Estimates for ideal, clean interfaces

fcc Au(110) grown on orthorhombic VB(111) by ML-predicted r²SCAN+rVV10 -> work of separation 2.84 J m-2
R-3 SbI3(10-11) on Pnma MoO3(100) by ML-predicted r²SCAN+rVV10 -> work of separation 0.2 J m-2
cubic ZnS(110) grown on antifluorite K2S(110) by ML-predicted r²SCAN+rVV10 -> work of separation 0.7 J m-2
P-3m1 MgCl2(0001) on R-3m NiBr2(0001) by ML-predicted r²SCAN+rVV10 -> work of separation 0.23 J m-2
R3m InSe(0001) on P4/nmm PbClF(001) by ML-predicted r²SCAN+rVV10 -> work of separation 0.19 J m-2
orthorhombic InS(010) grown on rhombohedral NaErS2(10-11) by ML-predicted r²SCAN+rVV10 -> work of separation 0.78 J m-2
orthorhombic Rh2S3(100) grown on hexagonal YCuO2(11-22) by ML-predicted r²SCAN+rVV10 -> work of separation 1.54 J m-2
tetragonal BiOCl(001) grown on monoclinic La2Si2O7(011) by ML-predicted r²SCAN+rVV10 -> work of separation 0.33 J m-2
Ni(001) on CaF2(110) (fluorite structure) by ML-predicted r²SCAN+rVV10 (remark: this method failed a lab check: a work of adhesion's change between two substrates) -> work of separation 0.67 J m-2
I4/mcm Ta2Ni(211) on Fm-3m LiF(100) by ML-predicted r²SCAN+rVV10 (remark: this method failed a lab check: work of separation) -> work of separation 0.67 J m-2
Pm-3m FeRh(100) on Im-3 IrAs3(100) by ML-predicted r²SCAN+rVV10 (remark: this method failed a lab check: work of separation) -> work of separation 3.41 J m-2
Li(110)/wurtzite-type ZnO(11−20) stack by ML-predicted r²SCAN+rVV10 (remark: this method failed a lab check: a work of adhesion's change between two substrates) -> work of separation 1.85 J m-2
La(111)/tugarinovite-type WO2(111) stack by ML-predicted r²SCAN+rVV10 (remark: this method has passed no lab check, and failed one on pairs that react) -> work of separation 2.19 J m-2
Pm-3m TbMg(100) on Pnma TiSi(110) by ML-predicted r²SCAN+rVV10 -> work of separation 2.77 J m-2
fcc Cu(100) grown on cubic Nb3Al2C(100) by ML-predicted r²SCAN+rVV10 -> work of separation 3.5 J m-2
tetragonal Ta2Si(101) grown on tetragonal V8N(110) by ML-predicted r²SCAN+rVV10 -> work of separation 4.74 J m-2
Pb(111)/Ti-terminated 211 MAX-type Ti2SC(0001) stack by ML-predicted r²SCAN+rVV10 (remark: this method has passed no lab check, and failed one on pairs that react) -> work of separation 2.6 J m-2
cubic Co2MnSi(111) grown on hexagonal Ni3N(0001) by ML-predicted r²SCAN+rVV10 -> work of separation 4.17 J m-2
hexagonal YB2(10-11) grown on orthorhombic MoP2(010) by ML-predicted r²SCAN+rVV10 -> work of separation 2.52 J m-2
fcc Au(100) grown on tetragonal Ca4Sb2O(001) by ML-predicted r²SCAN+rVV10 (remark: this method failed a lab check: work of separation) -> work of separation 1.47 J m-2
rock-salt TbAs(100) grown on hexagonal Mg(0001) by ML-predicted r²SCAN+rVV10 -> work of separation 1.11 J m-2
orthorhombic IrSi(010) grown on hexagonal Mo2GaC(0001) by ML-predicted r²SCAN+rVV10 -> work of separation 4.99 J m-2
cubic RuAl(100) grown on 413 MAX phase AlTi4N3(0001) by ML-predicted r²SCAN+rVV10 -> work of separation 6.07 J m-2
I4/mmm In(001) on I4/mcm Ta2Si(211) by ML-predicted r²SCAN+rVV10 -> work of separation 2.16 J m-2